Learned estimates of DFT results for materials that may not exist (not first-principles results).

glassy Si28Ag29Nb43 | ML-r2SCAN with HSE06's shift (remark: a learned potential made the glass; this method failed a lab check) | predicted Tauc optical gap 2.44 eV
P30Te29S24Se17 glass | ML-r2SCAN with HSE06's shift (remark: a learned potential made the glass; this method failed a lab check) | predicted Tauc optical gap 1.09 eV
amorphous Ba58Si42 oxide | ML-r2SCAN with HSE06's shift (remark: a learned potential made the glass; this method failed a lab check) | predicted Tauc optical gap 5.43 eV
Si0.57Al0.43O0.93N0.57 glass | ML-r2SCAN with HSE06's shift (remark: a learned potential made the glass; this method failed a lab check) | predicted Tauc optical gap 5.31 eV
amorphous Li65Si24Ta11 oxide | ML-r2SCAN with HSE06's shift (remark: a learned potential made the glass; this method failed a lab check) | predicted Tauc optical gap 5.49 eV
amorphous Ge29Te43S28 | ML-r2SCAN with HSE06's shift (remark: a learned potential made the glass; this method failed a lab check) | predicted Tauc optical gap 0.81 eV
Ge54As12Se34 glass | ML-r2SCAN with HSE06's shift (remark: a learned potential made the glass; this method failed a lab check) | predicted Tauc optical gap 0.58 eV
84Al2O3–16Y2O3 glass (mol%) | ML-r2SCAN with HSE06's shift (remark: a learned potential made the glass; this method failed a lab check) | predicted Tauc optical gap 5.81 eV
51.2La2O3–34.7SrO–14Al2O3 glass (mol%) | ML-r2SCAN with HSE06's shift (remark: a learned potential made the glass; this method failed a lab check) | predicted Tauc optical gap 4.92 eV
Hf0.78Al0.22O0.83N0.707 glass | ML-r2SCAN with HSE06's shift (remark: a learned potential made the glass; this method failed a lab check) | predicted Tauc optical gap 3.45 eV
amorphous Ag50Te50 | ML-r2SCAN with HSE06's shift (remark: a learned potential made the glass; this method failed a lab check) | predicted Tauc optical gap 0.89 eV
Si0.55Al0.27La0.18O1.121N0.436 glass | ML-r2SCAN with HSE06's shift (remark: a learned potential made the glass; this method failed a lab check) | predicted Tauc optical gap 5.14 eV
62.4SiO2–18.3SrO–7.5B2O3–11.8TiO2 glass (mol%) | ML-r2SCAN with HSE06's shift (remark: a learned potential made the glass; this method failed a lab check) | predicted Tauc optical gap 4.68 eV
amorphous Ti41Si34Nb25 oxide | ML-r2SCAN with HSE06's shift (remark: a learned potential made the glass; this method failed a lab check) | predicted Tauc optical gap 4.34 eV
86.2HfO2–6.4Ta2O5–7.4ZrO2 glass (mol%) | ML-r2SCAN with HSE06's shift (remark: a learned potential made the glass; this method failed a lab check) | predicted Tauc optical gap 5.07 eV
amorphous Hf45Si32La23 oxide | ML-r2SCAN with HSE06's shift (remark: a learned potential made the glass; this method failed a lab check) | predicted Tauc optical gap 5.89 eV
amorphous Sn71Co16Se13 oxide | ML-r2SCAN with HSE06's shift (remark: a learned potential made the glass; this method failed a lab check) | predicted Tauc optical gap 2.59 eV
Si0.73B0.27O0.339N1.017 glass | ML-r2SCAN with HSE06's shift (remark: a learned potential made the glass; this method failed a lab check) | predicted Tauc optical gap 4.60 eV
amorphous Pb66Sn26Hf8 oxide | ML-r2SCAN with HSE06's shift (remark: a learned potential made the glass; this method failed a lab check) | predicted Tauc optical gap 2.78 eV
amorphous Ca56B44 oxide | ML-r2SCAN with HSE06's shift (remark: a learned potential made the glass; this method failed a lab check) | predicted Tauc optical gap 6.13 eV
67.6Y2O3–12La2O3–14.8BaO–5.6K2O glass (mol%) | ML-r2SCAN with HSE06's shift (remark: a learned potential made the glass; this method failed a lab check) | predicted Tauc optical gap 4.96 eV
55.1SiO2–25.4Al2O3–19.6Y2O3 glass (mol%) | ML-r2SCAN with HSE06's shift (remark: a learned potential made the glass; this method failed a lab check) | predicted Tauc optical gap 6.32 eV
Ge52Si12S25Se11 glass | ML-r2SCAN with HSE06's shift (remark: a learned potential made the glass; this method failed a lab check) | predicted Tauc optical gap 0.79 eV
Sb16As12Te35Se37 glass | ML-r2SCAN with HSE06's shift (remark: a learned potential made the glass; this method failed a lab check) | predicted Tauc optical gap 0.86 eV
Al12Sb19Si14S55 glass | ML-r2SCAN with HSE06's shift (remark: a learned potential made the glass; this method failed a lab check) | predicted Tauc optical gap 1.50 eV
Hf0.95Al0.05O0.967N0.672 glass | ML-r2SCAN with HSE06's shift (remark: a learned potential made the glass; this method failed a lab check) | predicted Tauc optical gap 3.42 eV
33.1La2O3–46.2HfO2–20.8Al2O3 glass (mol%) | ML-r2SCAN with HSE06's shift (remark: a learned potential made the glass; this method failed a lab check) | predicted Tauc optical gap 5.58 eV
72.4Ta2O5–27.6HfO2 glass (mol%) | ML-r2SCAN with HSE06's shift (remark: a learned potential made the glass; this method failed a lab check) | predicted Tauc optical gap 4.70 eV
amorphous Y44Si43B13 oxynitride with 52% N | ML-r2SCAN with HSE06's shift (remark: a learned potential made the glass; this method failed a lab check) | predicted Tauc optical gap 4.19 eV
Ge22Te32S25Se21 glass | ML-r2SCAN with HSE06's shift (remark: a learned potential made the glass; this method failed a lab check) | predicted Tauc optical gap 1.13 eV
Al0.76B0.15Si0.09O0.545N0.666 glass | ML-r2SCAN with HSE06's shift (remark: a learned potential made the glass; this method failed a lab check) | predicted Tauc optical gap 4.56 eV
81.1WO3–13.7BaO–5.3Bi2O3 glass (mol%) | ML-r2SCAN with HSE06's shift (remark: a learned potential made the glass; this method failed a lab check) | predicted Tauc optical gap 4.11 eV